These calculated values have been blurred a little, so none is exact

| Crystal | Case | Theory | Transition level above valence band (0/-1) [eV] |
|---|---|---|---|
| baddeleyite-type hafnium oxide | Oᵢ–W(Hf) pair | approximate HSE06 | 3.36 |